{"compound": "CrO₆SbSi", "space_group": "F222, No. 22", "method": "ML-r2SCAN+U", "hole mass [m_e]": 7.3}
{"compound": "Rb₂S₂SeTi", "space_group": "Cmcm, No. 63", "method": "ML-r2SCAN+rVV10", "hole mass [m_e]": 0.79}